Properties predicted by machine learning for materials that may not exist

compound; space group; method; static relative permittivity
YInO3 (yttrium indium oxide); Ibca; ML-r2SCANh; 11.8
CH4N3Cs; Pnma; ML-r2SCAN and r2SCAN+rVV10; 6.6
In10Ga2As9P3; P1; ML-r2SCAN and r2SCAN+rVV10; 14.9
AsO3P; Pm-3; ML-r2SCAN+D4; 5.05
AuYO3; Cmc21; ML-r²SCAN; 12.5
La2O6PdSi; P-1; ML-r²SCAN; 14.4
Er2O11S4; C2/c; ML-r²SCAN; 8.5
NOF3; P63mc; ML-r2SCAN and r2SCAN+rVV10; 3.62
P4Sn3; P-43m; ML-r2SCAN and r2SCAN+rVV10; 15.0
Be2Fe11MoO22; Aea2; ML-HSE06; 17.8
Nb2O6TaY; Cc; ML-r²SCAN; 15.0
FeGaO5Sr2; P21; ML-r2SCAN+U and HSE06; 12.7
Cs6GaBTe6; P-1; ML-r2SCAN and r2SCAN+rVV10; 7.6
F8Ga2Sn; P-3m1; ML-r²SCAN; 18.4
As2BaO6; P21/c; ML-r²SCAN; 11.0
BaB2O4; Pccn; ML-r2SCAN0; 7.1
F16MgSr7; Fm-3m; ML-PBE0; 6.8
Ba3Hf2O7; I4/mmm; ML-r2SCAN0; 26.3
Cd4K2O5; P-3m1; ML-r2SCAN+D4; 13.8
CuLuSe2SrTe; Cmcm; ML-r2SCAN and r2SCAN+rVV10; 14.5
Be2Hf6O25Sn4Zn3; P63/mmc; ML-r²SCAN; 14.5
HoCo7Ge8Te8; P213; ML-r²SCAN; 43.1
ErLiTe2; P213; ML-r²SCAN; 17.9
O19Sr7W4; C2/m; ML-r²SCAN; 44.3
BrCeS; F-43m; ML-r²SCAN; 12.7
La2MoO6Tl; P21/c; ML-r2SCAN and HSE06; 29.6
F10GeTl2V2; P63/mmc; ML-r²SCAN; 14.7
AlAsFO4Rb; C2/c; ML-r²SCAN; 7.0
Ba2PoO; P4/nmm; ML-r2SCAN and HSE06; 15.8
Ba3TeO6; R-3; ML-HSEsol; 13.8
NiO3Sr2; Immm; ML-r²SCAN; 14.1
Mg2Te3Zn; Fmmm; ML-r2SCAN and r2SCAN+rVV10; 9.3